Rough figures, taken from calculations and perturbed at random.

Within approximate r²SCAN+rVV10 with HSE06 band edges, the valence band offset of YSF with respect to DyCl3 for YSF(0001) deposited on DyCl3(001) (remark: 4f levels left out) comes to 0.75 eV.
Entry for ZrW2(111)/trigonal La2O3(0001) (remark: this method failed a lab check: a barrier's change between two metals on one substrate): approximate r²SCAN+rVV10 with HSE06 band edges Φ_Bp = about 3.80 eV.
Result for a C–Ge defect pair (C(O)–Ge(Ga)) in monoclinic Ga2O3 (remark: the host may rearrange around C_O–Ge_Ga(+7); C_O–Ge_Ga(+7) may not be converged; C_O(+5) may not be converged), approximate HSE06 level, E_b for Fermi level at the host's own trapped hole's level (positive if bound): -0.62 eV.
The table lists the approximate r²SCAN metastable (+4/+5) CTL above the VBM for a N–H defect pair (N(O)–H(i)) in GaInO4Zn (P2/m, no. 10, ordered alloy structure) (remark: N_O–H_i(+5) may not be converged) as about -0.3 eV.
In this work, the Φ_Bn for AuCu on Si(110) (remark: this method failed its lab check) at the approximate r²SCAN with HSE06 band edges level is about 0.7 eV.
The segregation energy per defect that approximate r²SCAN assigns to a Σ3 (110) twist grain boundary in Cu with S at interstitial site 1 is about -0.48 eV.
We consider Pm-3m ScPd3(100) on Pnnm CuSe2(101), for which the approximate r²SCAN+rVV10 separation work is 1.8 J m⁻².
The approximate r²SCAN prediction for the (0/+2) CTL above the VBM of a C–Sr defect pair (C(O)–Sr(Hf)) in ordered Hf0.5Zr0.5O2 (Pc, no. 7, ordered alloy structure) (remark: the host may rearrange around C_O–Sr_Hf(+2)) is about 2.13 eV.
The E_b for neutral defects (positive if bound) obtained with approximate HSE06 for a Ge–H defect pair (Ge(Si)–H(i)) in Si is about 0.33 eV.
The E_b for C(O)⁺² + N(O)⁻¹ -> (C(O)-N(O))⁺¹ (positive if bound) that approximate r²SCAN assigns to a C–N defect pair (C(O)–N(O)) in monoclinic HfO2 (remark: a level of C_O–N_O may be missing) is about 2.5 eV.
Applied to the Σ5(210) CSL boundary of Cu (cell enlarged 2-fold) hosting C in interstitial cavity 3, approximate HSE06 (Ansatz, on a learned potential's structure, mesh ang: 24) gives the segregation energy per defect as about -1.20 eV.
At the approximate HSE06 level, the E_b for neutral defects (positive if bound) for Y on Sn's site next to Y on Sn's site in alpha-SnO (P4/nmm) is 0.54 eV.
With approximate HSE06 with spin–orbit coupling, the change in n-type Schottky barrier height for silicon contacted by amorphous Mo0.33Si0.67 (sample 3) with Sb in place of Si at site 1 of plane 5 (4 neighboring Si atoms) is -1.25 eV.
Result for the Si0.5Ge0.5/Si(001) heterostructure with an interfacial Ge or Si atom replaced by Se (1.69×10¹⁴ atoms/cm²) (remark: the alloy is an ordered stand-in), approximate HSE06 level, interfacial segregation energy (Si bulk reference): 0.1 eV.
If you need the Φ_Bp for Zr2Pd on AlGaAs2(110) (remark: this method failed its lab check), approximate r²SCAN with HSE06 band edges gives about 1.1 eV.
We report the approximate HSE06 E_b for neutral defects (positive if bound) for Ga on Al's site next to N on O's site in alpha-Al2O3 (R-3c) as -0.01 eV.
